These calculated values have been blurred a little, so none is exact

[approximate HSE06] AlN in P63mc, +4 state of interstitially diffusing Ge, wurtzite (remark: In r2SCAN a form with the displaced host atom further from the guest, or the host further rearranged, lies up to 0.5 eV below the lowest compact form): migration barrier (within the (0 0 1) plane) = 2.32 eV
[approximate HSE06] monoclinic Ga2O3, single N atom replacing O as a nearest neighbour of the Ca_Ga substitutional defect (remark: Ca_Ga–N_O(+1) has rearranged away from the named sites; the host may rearrange around Ca_Ga–N_O(+1)): +1/-1 level below the conduction band minimum = 2.27 eV
[approximate HSE06] cubic In2O3, substitutional S on the O sublattice: +2/0 thermodynamic level (from VBM) = 1.8 eV
[approximate HSE06] rhombohedral LaAlO3 in R-3c, Hf on Al's site next to N on O's site (remark: Hf_Al–N_O(+5) is lower with its parts further apart; Hf_Al–N_O(+5) may not be converged; Hf_Al–N_O(+4) has rearranged away from the named sites; Hf_Al–N_O(+4) may not be converged): E(+5/+4) − E_VBM = 0.57 eV
[approximate HSE06] wurtzite GaN, one Mn atom in place of a host Ga atom immediately neighbouring a single Sc atom replacing Ga: +1/0 level, VBM-referenced = 0.91 eV
[approximate HSE06] CuAu-type InGaAs2, nearest-neighbour pair of the Si_In substitutional defect and one Be atom in place of a host Ga atom, an ordered alloy: binding energy for Be_Ga(-1) + Si_In(+1) → Be_Ga–Si_In(0) = 0.14 eV
[approximate HSE06] Al2O3 in C2/m, interstitial C atoms, q = -2, θ-phase: migration barrier (along [0 1 0]) = 1.95 eV
[approximate r2SCAN] bcc Ta, Ag_Ta + V_Ta complex: diffusion barrier (in all three dimensions) = 0.93 eV
[approximate HSE06] monoclinic ZrO2 in P21/c, one N atom in place of a host O atom directly beside substitutional Y on the Zr site: association energy for N_O(-1) + Y_Zr(-1) → N_O–Y_Zr(-2) = -0.01 eV
[approximate HSE06] bulk 2H-MoS2, fluorine at a sulfur site next to titanium substituting for molybdenum: pair binding energy (F_S(0) + Ti_Mo(-1) → F_S–Ti_Mo(-1)) = 2.18 eV
[approximate HSE06] 4H-SiC, nearest-neighbor pair of a V_Si vacancy and a vacancy on the silicon site (remark: v_Si–v_Si(-2) can rearrange into a lower defect; v_Si can rearrange into a lower defect): binding energy for v_Si(-1) + v_Si(-1) → v_Si–v_Si(-2) = -0.5 eV
[approximate r2SCAN] AlAs in F-43m, interstitial magnesium diffusion, zinc-blende, charge +2: migration barrier (in all three dimensions) = 1.4 eV
[approximate HSE06] diamond cubic Si in Fd-3m, first-neighbour pair formed by an interstitial O atom and the S-on-Si substitution: binding energy (positive if they attract) (S_Si(0) + O_i(0) → S_Si–O_i(0)) = 0.29 eV
[approximate HSE06] monoclinic HfO2, complex of a S atom occupying an O site and Si on the Hf site (remark: S_O–Si_Hf(+4) has rearranged away from the named sites; a level of S_O–Si_Hf may be missing): complex binding energy, S_O(+4) + Si_Hf(0) → S_O–Si_Hf(+4) = 3.64 eV
[approximate r2SCAN] SrTiO3 in I4/mcm, N migration by the interstitial mechanism, tetragonal, charge +3: migration barrier (within the (0 0 1) plane) = 0.42 eV
[approximate r2SCAN] Si3N4 in P63/m, Mn on interstitial sites in the 0 charge state, β-phase, unpaired electrons: 3: migration enthalpy (along [0 0 1]) = 0.65 eV